Approximate values: calculated results with some random noise added.

We consider a H interstitial defect complexed with a Zn substitutional on Cu in cuprite (Cu2O), for which the approximate HSE E_bind for (Zn_{Cu}–H_{i})^2+ formed from Zn_{Cu}^+ + H_{i}^+ (positive = bound) is about -0.11 eV.
Turning to a Li substitutional on Ga complexed with a Li substitutional on Ga in wurtzite GaN (P63mc), the approximate r²SCAN E_bind for (Li_{Ga}–Li_{Ga})^3- formed from Li_{Ga}^2- + Li_{Ga}^- (positive = bound) amounts to -0.31 eV.
For a Ta substitutional on Hf complexed with a S substitutional on O in monoclinic HfO2 (P21/c) (remark: S_O–Ta_Hf(+5) may not be converged; the host may rearrange around S_O–Ta_Hf(+5); a level of S_O–Ta_Hf may be missing), the approximate r²SCAN E_bind for (S_{O}–Ta_{Hf})^5+ formed from S_{O}^4+ + Ta_{Hf}^+ (positive = bound) is about -1.10 eV.
In the case of a Si substitutional on As complexed with a Mg substitutional on Ga in ZB GaAs, the E_bind for (Mg_{Ga}–Si_{As})^2- formed from Mg_{Ga}^- + Si_{As}^- (positive = bound) from approximate r²SCAN is -1.0 eV.
For a system consisting of antisite Si on the Hf sublattice complexed with a B substitutional on Si in hafnon (HfSiO4), the approximate PBE0 E_bind for (B_{Si}–Si_{Hf})^3- formed from B_{Si}^- + Si_{Hf}^2- (positive = bound) is -0.4 eV.
The short answer is that the approximate r²SCAN E_bind for (In_{Hf}–Ta_{Hf})^0 formed from In_{Hf}^- + Ta_{Hf}^+ (positive = bound) for a Ta substitutional on Hf complexed with an In substitutional on Hf in monoclinic HfO2 (P21/c) is 0.2 eV.
Turning to a H interstitial defect complexed with a S substitutional on O in beta-Ga2O3, the approximate HSE E_bind for EF at midgap (positive = bound) amounts to about 0.2 eV.
The value we adopt for the approximate HSE E_bind for (Mg_{Al}–V_{Al})^2+ formed from Mg_{Al}^0 + V_{Al}^+ + h⁺ (positive = bound) of Mg on Al's site next to a vacancy of Al in wurtzite AlN (P63mc) (remark: Mg_Al–v_Al(+2) can rearrange into a lower defect; the host may rearrange around Mg_Al–v_Al(+2); Mg_Al–v_Al can rearrange into a lower defect; v_Al can rearrange into a lower defect) is about 0.28 eV.
For reference, the approximate HSE E_bind for (Ti_{Ga}–Zr_{Ga})^2+ formed from Ti_{Ga}^+ + Zr_{Ga}^+ (positive = bound) for Ti on Ga's site next to Zr on Ga's site in β-Ga2O3 (C2/m) is 0.00 eV.
The table lists the approximate r²SCAN E_bind for (Mg_{In}–V_{In})^0 formed from Mg_{In}^- + V_{In}^+ (positive = bound) for an In vacancy complexed with a Mg substitutional on In in bixbyite In2O3 (Ia-3) (remark: the host may rearrange around v_In(+1)) as about 1.00 eV.
At the approximate HSE level, the E_bind for EF at midgap (positive = bound) for a Se vacancy complexed with an O substitutional on Se in 2H-WSe2 (P63/mmc) is about 0.18 eV.
